ML estimates (not first-principles results):

We ran ML-r2SCAN with HSE06 band edges on a Nb atom occupying a Mg lattice site in Na2MgSi5O12 clinopyroxene (remark: further charges may be stable) and found that its transition level above valence band (0/-1) is 6.24 eV.
We ran ML-r2SCAN+rVV10 on (SrO)0.822(La2O3)0.111(CaO)0.067 glass (remark: a learned potential made the glass) and found that its formation energy is -3.03 eV/atom.